compound & functional & electron effective mass m* [m_e] \\
\hline
beta-potassium tetrafluoroargentate(II) & ML-DFT (r2SCAN) & 24 \\